Values estimated by a neural network for known or invented materials (not calculations).

With ML-r²SCAN+rVV10, we obtain for amorphous La58N42 (ρ = 2.391 g/cm³) (remark: a learned potential made the glass) a Young's modulus of elasticity of 62 GPa.

With ML-r²SCAN+rVV10, we obtain for amorphous Ta29Al28Co24P19 oxide (remark: a learned potential made the glass) a Young's modulus of elasticity of 86 GPa.

Calculations on amorphous 46Bi2O3–54GeO2 (mol%) with ML-r²SCAN+rVV10 (remark: a learned potential made the glass) yield a Young's modulus of elasticity of 50 GPa.

Calculations on amorphous Ti60Si40 oxynitride with 31% N with ML-r²SCAN+rVV10 (remark: a learned potential made the glass) yield a Young's modulus of elasticity of 132 GPa.

Calculations on amorphous 46.3Lu2O3–34.3ZrO2–16.4HfO2–3Ga2O3 (mol%) with ML-r²SCAN+rVV10 (remark: a learned potential made the glass) yield a Young's modulus of elasticity of 128 GPa.

Calculations on amorphous Sn48Ga40Sb12 oxide with ML-r²SCAN+rVV10 (remark: a learned potential made the glass) yield a Young's modulus of elasticity of 127 GPa.

With ML-r²SCAN+rVV10, we obtain for amorphous Sn43Ge26Se31 (remark: a learned potential made the glass) a Young's modulus of elasticity of 40 GPa.

Calculations on amorphous Si76H24 (ρ = 2.090 g/cm³) with ML-r²SCAN+rVV10 (remark: a learned potential made the glass) yield a Young's modulus of elasticity of 84 GPa.

Calculations on amorphous 53.2Y2O3–30.3La2O3–16.5HfO2 (mol%) with ML-r²SCAN+rVV10 (remark: a learned potential made the glass) yield a Young's modulus of elasticity of 99 GPa.

With ML-r²SCAN+rVV10, we obtain for amorphous Zr80Si20 oxide (remark: a learned potential made the glass) a Young's modulus of elasticity of 123 GPa.

Calculations on amorphous Al55B35Ba10 oxide with ML-r²SCAN+rVV10 (remark: a learned potential made the glass) yield a Young's modulus of elasticity of 79 GPa.

With ML-DFT (r2SCAN), we obtain for amorphous Ni60Co29Ta11 (remark: a learned potential made the glass; the modulus is about 15% above a fully relaxed glass's) a Young's modulus of elasticity of 147 GPa.